ML estimates for real and hypothetical materials (not first-principles results).

| formula | space group | functional | Drude plasma energy ħΩ_p [eV] |
|---|---|---|---|
| tetragonal Mo2MnPd9 | P4/mmm | ML-r²SCAN | 3.03 |
| LaMgZn2NiPd | P-1 | ML-r²SCAN | 3.86 |
| monoclinic Sr4La6Bi15Pt25 | P21 | ML-r²SCAN | 2.08 |
| SrAg4Ni2 | Cmcm | ML-r²SCAN | 3.52 |
| orthorhombic Y2MnB6 | Pbam | ML-r²SCAN | 1.50 |
| V2CN | Fd-3m | ML-r²SCAN | 4.25 |
| rhombohedral La2Pr3CuNi7Ge9 | R3m | ML-r²SCAN | 3.74 |
| In5Cu4Sn15Ge4Rh12 | Cm | ML-r²SCAN | 3.40 |
| tetragonal ScFe2Pt9 | P4/mmm | ML-r²SCAN | 3.98 |
| monoclinic V4Mo2Ga3C3 | C2/c | ML-r²SCAN | 3.24 |
| orthorhombic BaAgC | Pmc21 | ML-r²SCAN | 2.98 |
| orthorhombic Ta15Nb2Pt4W3 | Amm2 | ML-r²SCAN | 3.07 |